Rough figures, taken from calculations and perturbed at random.

The value we adopt for the approximate DFT (r2SCAN) energy at the top of the highest solute-atom jump of migration of the Nb_Hf–V_Hf pair in polar orthorhombic HfO₂ (Pca2₁, orthorhombic, 3- charge state) (remark: The r2SCAN search in the smaller supercell gave a path whose top lies 0.3 eV above this path's highest saddle in that same cell) is about 2.96 eV.
If approximate DFT (r2SCAN) is used for S migration by the interstitial mechanism in YF3 (Pnma, orthorhombic, charge -2), the resulting 3D migration energy Em (upper bound) is 0.72 eV.
For a system consisting of Zn in place of Al or Ga at the interface of AlAs on GaAs(001) (0.78×10¹⁴ per cm²), the approximate DFT (r2SCAN) energy of segregation to the interface from within GaAs is about 0.12 eV.
Note that the approximate DFT (r2SCAN) unrelaxed W_sep for the interface between Mn₃Pt and amorphous ZrO₂ (remark: a learned potential made the glass) is 2.55 J m⁻².
Note on Fm3̄m GdSb(100) on a P6₃/m Nb₃S₄(101̄0) substrate: interfacial work of separation with approximate r2SCAN+rVV10 is 1.37 J m⁻².
Within the approximate hybrid DFT (HSE06) approximation, the energy of segregation to the interface from within Al₀.₂₅Ga₀.₇₅As for the Al₀.₂₅Ga₀.₇₅As/GaAs(001) heterostructure with an interfacial As atom replaced by S (1.56×10¹⁴ cm⁻²) takes the value 0.02 eV.
Approximate HSE06 + SOC Ev(GaAs₀.₂₅Sb₀.₇₅) - Ev(InAs) for the junction between GaAsSb (Sb content 75%) and InAs, strained to InP₀.₈₁₂₅Sb₀.₁₈₇₅ (001): about 0.6 eV.
The value we adopt for the approximate hybrid DFT (HSE06) charge-state transition level (0/+2) under the CBM of an O substitutional on P adjacent to a Te substitutional on P (OP–TeP) in cubic GaP (remark: the host may rearrange around O_P–Te_P(0)) is 1.30 eV.
With the approximate DFT (r2SCAN) functional, the 3D migration energy Em (upper bound) for interstitial Si diffusion in β-Ga₂O₃ (C2/m, monoclinic, 4+ charge state) (remark: In r2SCAN a form with the displaced host atom further from the guest, or the host further rearranged, lies up to 0.2 eV below the lowest compact form) works out to about 2.30 eV.
With approximate hybrid DFT (HSE06), the interface segregation energy E_seg with respect to bulk Si for substitutional S on the Si site at the GaP/Si(001) interface (1.69×10¹⁴ cm⁻²) is about -0.38 eV.
If you need the diffusivity activation energy EA for migration of the Zr_Ru–V_Ru pair in hcp Ru (P6₃/mmc, hexagonal), approximate DFT (r2SCAN) gives 4.66 eV.
The approximate hybrid DFT (HSE06) number for the Ev(GaAs) - Ev(Ge) of the GaAs-on-Ge(110) heterojunction is -0.4 eV.
We report the approximate r2SCAN+rVV10 with HSE06 band edges electron barrier height for I4/mmm TaNi₂(110)/P6₃/m Si₃N₄(0001) (remark: this method failed a lab check: a barrier's change between two metals on one substrate) as about 4.20 eV.
